Estimates for ideal, clean interfaces

film of cubic LaRh2(100) on cubic NaCl(100)
functional: ML-estimated r2SCAN+rVV10
remark: this method failed a lab check: work of separation
ideal work of separation: 0.61 J m⁻²

Cmcm TiSi2(010) on Pnma Ni2Si(101)
functional: ML-estimated r2SCAN+rVV10
ideal work of separation: 3.76 J m⁻²

film of monoclinic Nb2Se(100) on cubic PtAl(111)
functional: ML-estimated r2SCAN+rVV10
ideal work of separation: 2.43 J m⁻²

I41md TaAs(103) on R-3 Pd20Te7(11-20)
functional: ML-estimated r2SCAN+rVV10
ideal work of separation: 1.92 J m⁻²

film of hexagonal MnTe(0001) on wurtzite CuI(10-10)
functional: ML-estimated r2SCAN+rVV10
ideal work of separation: 0.52 J m⁻²

film of B2 NdHg(100) on trigonal MgCl2(0001)
functional: ML-estimated r2SCAN+rVV10
remark: this method failed a lab check: work of separation
ideal work of separation: 0.26 J m⁻²

film of cubic Ir(100) on tetragonal ZrH2(101)
functional: ML-estimated r2SCAN+rVV10
ideal work of separation: 4.4 J m⁻²

film of monoclinic As2Se3(010) on cubic SnF3(110)
functional: ML-estimated r2SCAN+rVV10
ideal work of separation: 0.22 J m⁻²

film of monoclinic ZrSe3(001) on tetragonal KrF2(101)
functional: ML-estimated r2SCAN+rVV10
ideal work of separation: 0.22 J m⁻²

film of TiAl3-type NbGa3(001) on monoclinic Ta2O5(110)
functional: ML-estimated r2SCAN+rVV10
remark: this method failed a lab check: work of separation
ideal work of separation: 1.18 J m⁻²

film of cubic LaRu2(111) on tetragonal PtS(112)
functional: ML-estimated r2SCAN+rVV10
remark: this method failed a lab check: work of separation
ideal work of separation: 3 J m⁻²

I4/mcm Ir3Si(101) on P63/mmc Nb2GaC(0001)
functional: ML-estimated r2SCAN+rVV10
ideal work of separation: 6.28 J m⁻²

film of rhombohedral Ca2PI(0001) on hexagonal CdS(0001)A
functional: ML-estimated r2SCAN+rVV10
ideal work of separation: 1.06 J m⁻²

film of cubic NiAl(110) on hexagonal close-packed Os(10-11)
functional: ML-estimated r2SCAN+rVV10
ideal work of separation: 4.65 J m⁻²

film of tetragonal Pt2Si(112) on face-centered cubic Pt(111)
functional: ML-estimated r2SCAN+rVV10
ideal work of separation: 3.52 J m⁻²

film of monoclinic Pt6Si5(001) on monoclinic NbSb2(10-1)
functional: ML-estimated r2SCAN+rVV10
ideal work of separation: 1.86 J m⁻²

film of orthorhombic VB(001) on body-centered cubic Nb(111)
functional: ML-estimated r2SCAN+rVV10
ideal work of separation: 5.28 J m⁻²

Pm-3m RuAl(110) on Fm-3m LiI(100)
functional: ML-estimated r2SCAN+rVV10
remark: this method failed a lab check: work of separation
ideal work of separation: 0.84 J m⁻²

interface between Ce(111) and PtCoO2(01−12)
functional: ML-estimated r2SCAN+rVV10
remark: this method has passed no lab check, and failed one on pairs that react
ideal work of separation: 3.58 J m⁻²

interface between NiAl(110) and VN(110)
functional: ML-estimated r2SCAN+rVV10
remark: this method has passed no lab check, and failed one on pairs that react
ideal work of separation: 3.13 J m⁻²

film of cubic LaN(100) on layered perovskite Ca3Ti2O7(100)
functional: ML-estimated r2SCAN+rVV10
ideal work of separation: 1.97 J m⁻²

film of NaCl-type TbAs(100) on cubic Laves phase YRh2(100)
functional: ML-estimated r2SCAN+rVV10
ideal work of separation: 2.37 J m⁻²

Re(0001) on GaPO4(01−12) (berlinite structure)
functional: ML-estimated r2SCAN+rVV10
remark: this method failed a lab check: a work of adhesion's change between two substrates
ideal work of separation: 1.54 J m⁻²

film of cubic TmMg(100) on cubic ZrIr3(100)
functional: ML-estimated r2SCAN+rVV10
ideal work of separation: 4.66 J m⁻²